Estimates, from a fitted model

compound | ML-estimated forbidden gap [electron volts]
InSb0.01N0.99, 0.77
ordered Hg0.5Mg0.5Te, 1.18
CsTm2Ag3Se5, 1.78
KDy2Br7 (potassium dysprosium bromide) (P2_1/c, no. 14), 4.83
NbLiS3 (niobium lithium sulfide), 1.14
Pr0.7Eu0.3ScO3 (praseodymium europium scandium oxide), 3.46
TbTi2SbO8 (I41/amd), 3.43
CsBiP2S6, 2.31
K0.9Cs0.1LaSiSe4, 2.97
Na3Fe(SbO4)2, 2.52
RbCd4Ga5Te12 (rubidium cadmium gallium telluride), 1.60
Si0.9In0.1S (Pnma, no. 62), 1.97
FeMn2S6W, 1.03
Ru2As3O12, 1.50
SbSeF, 2.00
K2Ga3ZnSe6, 2.44